Estimates from a network trained on simulations for possibly hypothetical materials (not calculations)

We ran ML-DFT-r2SCAN on orthorhombic Y3BaF11 [Pmma, orthorhombic] and found that its effective mass of electrons is 1.40 mₑ. When the Cu–Zn antisite pair in tetragonal Zn4Cu9Ca [I4/mcm, tetragonal] (charge: 0) is calculated with ML-DFT-r2SCAN, the antisite pair formation energy (nearby sites) is 0.07 eV. When cubic Be8Pd7Mn [Pm-3m, cubic] is calculated with ML-DFT-r2SCAN, the predicted electronic band gap is 0.00 eV. When CdZnTe2(100) [zincblende (110)]/ZrCl2(0001) is calculated with ML-r²SCAN+rVV10 (remark: this method failed a lab check), the ideal work of separation (W_sep) is 0.18 J/m². When orthorhombic NiZnSrO3 [Cmcm, orthorhombic] is calculated with ML-r²SCAN+U, the compression modulus is 117 GPa. We ran ML-DFT-r2SCAN on tetragonal SrGe4O5 [I4/m, tetragonal] and found that its shear modulus μ is 22.6 GPa. When Dy6Ir2In [Immm] is calculated with ML-DFT-r2SCAN, the ρ(300 K) is 171 μΩ·cm. When the (101) surface of Ti3Pd5 [P4/mmm] is calculated with ML-DFT-r2SCAN, the electron work function is 4.19 eV. We ran ML-DFT-r2SCAN on monoclinic InGe3N3 [Pm, monoclinic] and found that its ρ(300 K) is 29.0 μΩ·cm. When a neutral Mo vacancy defect in monoclinic MoHf7Mg16O32 [C2/m, monoclinic] (Mo-rich) is calculated with ML-DFT-r2SCAN, the defect formation enthalpy ΔH_f is 4.61 eV. We ran ML-DFT-r2SCAN on the (21-1) surface plane of triclinic Mn23W6 [P1, triclinic] and found that its electron work function is 4.16 eV. When rhombohedral MoZnN2 [R3m, rhombohedral] is calculated with ML-HSE06, on the structure from r²SCAN, the high-frequency dielectric constant (HSE06) is 12.0.